Surrogate-model predictions

{"formula": "P42/mnm RuO2(110) on I4/mmm Pt2Si(112)", "xc": "surrogate r2SCAN+rVV10", "ideal work of separation (W_sep) [J/m^2]": 1.85}
{"formula": "zirconium disilicide (001) (Cmcm)/phosphorus pentoxide (100) (Pnma) stack", "xc": "surrogate r2SCAN+rVV10", "remark": "this method failed a lab check: work of separation", "ideal work of separation (W_sep) [J/m^2]": 0.37}
{"formula": "I41/a SrAu2O4(110) on Cmc21 Al4CO4(110)", "xc": "surrogate r2SCAN+rVV10", "ideal work of separation (W_sep) [J/m^2]": 1.97}
{"formula": "dititanium carbide (110) (Fd-3m)/tungsten carbide (10-10) (P-6m2) stack", "xc": "surrogate r2SCAN+rVV10", "ideal work of separation (W_sep) [J/m^2]": 4.3}
{"formula": "P63/mmc NbSe2(0001) on Cmcm NiB(010)", "xc": "surrogate r2SCAN+rVV10", "ideal work of separation (W_sep) [J/m^2]": 1.28}
{"formula": "I-42d AgAlS2(101) on R-3m Ba2NF(10-14)", "xc": "surrogate r2SCAN+rVV10", "ideal work of separation (W_sep) [J/m^2]": 1.05}
{"formula": "NbPd3(001) (I4/mmm)/potassium bromate (11-20) (R3m) stack", "xc": "surrogate r2SCAN+rVV10", "remark": "this method failed a lab check: work of separation", "ideal work of separation (W_sep) [J/m^2]": 5.26}
{"formula": "Na(110) on Ti-ended Ti3SiC2(0001) (312 MAX structure)", "xc": "surrogate r2SCAN+rVV10", "remark": "this method has passed no lab check, and failed one on pairs that react", "separation work [J/m^2]": 1.29}
{"formula": "La10Si8O3(10-10) (P6/mmm)/niobium ditelluride (10-1) (C2/m) stack", "xc": "surrogate r2SCAN+rVV10", "ideal work of separation (W_sep) [J/m^2]": 1.11}
{"formula": "V3B2(201) (P4/mbm)/magnesium aluminate (100) (Fd-3m) stack", "xc": "surrogate r2SCAN+rVV10", "remark": "this method failed a lab check: work of separation", "ideal work of separation (W_sep) [J/m^2]": 2.71}
{"formula": "Pm-3m Ti3InN(100) on Im-3m W(100)", "xc": "surrogate r2SCAN+rVV10", "ideal work of separation (W_sep) [J/m^2]": 4.87}
{"formula": "Gd2BiO2(101) (I4/mmm)/BaCu2S2(101) (Pnma) stack", "xc": "surrogate r2SCAN+rVV10", "remark": "this method failed a lab check: work of separation", "ideal work of separation (W_sep) [J/m^2]": 1.49}